These calculated values have been blurred a little, so none is exact

With approximate HSE06, we obtain for the Ba_Hf-S_O complex in monoclinic HfO2 (P21/c) a transition level above valence band (+2/0) of 2.2 eV.

Calculations on the first-neighbour pair formed by Ga on the Sn sublattice and F on the O sublattice in rutile SnO2 (P42/mnm) with approximate HSE06 yield a (+1/0) level measured from the valence band maximum of 0.14 eV.

Calculations on Al at a site normally held by Ga in the first coordination shell of Mg at a site normally held by Ga in wurtzite GaN with approximate HSE06 yield a ε(0/-1) − E_V of 0.44 eV.

Calculations on Al on Zr's site next to Hf on Zr's site in monoclinic ZrO2 (P21/c) with approximate HSE06 (remark: the host may rearrange around Al_Zr–Hf_Zr(+1)) yield a +1/0 level, VBM-referenced of 0.81 eV.

Calculations on N on O's site next to Y on Hf's site in HfZrO4 (Pc) (an ordered alloy) with approximate HSE06 yield a +3/+2 thermodynamic level (from VBM) of 1.17 eV.

Calculations on substitutional Ti on the Al sublattice in α-Al2O3 with approximate HSE06 yield a thermodynamic +1/0 level above the valence band of 3.99 eV.

With approximate HSE06, we obtain for N substituting for O next to a Li_i interstitial in β-Ga2O3 a thermodynamic +2/+1 level above the valence band of 1.15 eV.

With approximate HSE06, we obtain for a complex of substitutional S on the Si sublattice and Zn in place of one Si atom in diamond cubic Si (Fd-3m) a ε(+1/0) − E_V of 0.14 eV.

Calculations on La occupying one Zr site and the N-on-O substitution on neighbouring sites in zircon (ZrSiO4) with approximate HSE06 yield a E(-1/-2) − E_VBM of 3.56 eV.

With approximate HSE06, we obtain for the nearest-neighbour configuration of the O vacancy and the O vacancy in hexagonal La2O3 (remark: v_O–v_O(+4) may not be converged) a +4/+3 charge-state transition energy above the VBM of 3.25 eV.

With approximate HSE06, we obtain for Mg on Si's site next to Mg on Si's site in β-Si3N4 (remark: Mg_Si–Mg_Si(-4) may not be converged) a E(-3/-4) − E_VBM of 3.16 eV.

With approximate HSE06, we obtain for Hf on the Si site paired with an extra, interstitial Li atom in alpha-quartz SiO2 (remark: the host may rearrange around Hf_Si–Li_i(-1)) a +1/-1 level relative to the VBM of 5.89 eV.

Calculations on the C_Si-F_C pair in 4H-SiC (P63mc) with approximate HSE06 yield a thermodynamic +3/+2 level above the valence band of 1.32 eV.

Calculations on a vacancy of Mg next to a vacancy of Mg in rock-salt MgO with approximate HSE06 (remark: the host may rearrange around v_Mg–v_Mg(+1); a lower state of v_Mg–v_Mg(+1) may be missing; v_Mg–v_Mg(0) can rearrange into a lower defect; the host may rearrange around v_Mg–v_Mg(0)) yield a thermodynamic charge transition level (+1/0) from the valence band of -0.01 eV.